Machine-learning estimates, not calculations

{"compound": "wurtzite GaN", "system": "Cu_Ga substitution paired with the Ga vacancy", "method": "ML-HSE06", "remark": "shallow levels aren't counted", "+1/0 charge-state transition energy above the VBM [eV]": 0.77}
{"compound": "bulk hexagonal BN", "system": "F_N-Na_i complex", "method": "estimated HSE06", "remark": "shallow levels aren't counted", "CBM-referenced depth of ε(+1/-1) [eV]": 1.92}